Surrogate-model predictions for real and hypothetical materials (not first-principles results).

Compound, Theory, Remark, Work of separation [J/m^2]
P213 CoSi(100) on Pnma LaRhO3(110), ML-r2SCAN+rVV10, this method failed a lab check, 2.45
InP(110)/cubic TaN(100), ML-r2SCAN+rVV10, this method failed a lab check, 1.32
HfSiO₄(101)/WS₂(0001), ML-r2SCAN+rVV10, this method failed a lab check, 0.49
P21/m NbSe3(001) on Pm-3m TmAu(100), ML-r2SCAN+rVV10, this method failed a lab check, 3.03
KInTe₂(110)/ZrN(100), ML-r2SCAN+rVV10, this method failed a lab check, 0.57
CaO₂(001)/PbZrO₃(100), ML-r2SCAN+rVV10, this method failed a lab check, 0.53
P4/mmm NbIr(110) on P213 CoSi(111), ML-r2SCAN+rVV10, this method failed a lab check, 4.86
Ta₂C(011̄1)/Pt(100), ML-r2SCAN+rVV10, this method failed a lab check, 5.08
Pm-3m CsAu(110) on I-42d AgGaSe2(101), ML-r2SCAN+rVV10, this method failed a lab check, 0.70
BiNbO₄(100)/MoSe₂(0001), ML-r2SCAN+rVV10, this method failed a lab check, 0.32
P-31m Ta2N(10-10) on P63/mmc MoTe2(0001), ML-r2SCAN+rVV10, this method failed a lab check, 1.32
R-3m KSmS2(0001) on Fm-3m MgO(100), ML-r2SCAN+rVV10, this method failed a lab check, 0.20
Sr₃Ti₂O₇(001)/cubic GeTe(100), ML-r2SCAN+rVV10, this method failed a lab check, 0.62
TiC(100)/LiF(100), ML-r2SCAN+rVV10, this method failed a lab check, 0.42
Tc(0001)/MnAl(201), ML-r2SCAN+rVV10, this method failed a lab check, 4.27
"Im-3m Na(110) on I41/amd ZrSiO4(100), fit 3", ML-r2SCAN+rVV10, this method failed a lab check, 0.79
"Amm2 KNbO3(010) on Fm-3m SrO(100), fit 2", ML-r2SCAN+rVV10, this method failed a lab check, 0.52
Fd-3m Lu2Ti2O7(100) on P63mc CdSe(10-10), ML-r2SCAN+rVV10, this method failed a lab check, 0.71
LaPt₂(111)/tetragonal GeO₂(101), ML-r2SCAN+rVV10, this method failed a lab check, 3.22
HfO₂(010) [Pbca]/CoF₂(100), ML-r2SCAN+rVV10, this method failed a lab check, 2.04
"LaRh₂(110)/IrP₃(110), lattice match 2", ML-r2SCAN+rVV10, this method failed a lab check, 3.46
Fm-3m Pd(100) on Fm-3m BaS(100), ML-r2SCAN+rVV10, this method failed a lab check, 1.50
Na₂S(110)/BaF₂(111), ML-r2SCAN+rVV10, this method failed a lab check, 0.55
LiCl(100)/MgMoO₄(110), ML-r2SCAN+rVV10, this method failed a lab check, 0.36